At the ML-r2SCAN+rVV10 level, the (105) surface of Mg2HgSe3 (I-4m2) shows a valence band maximum below the vacuum level of 6.1 eV.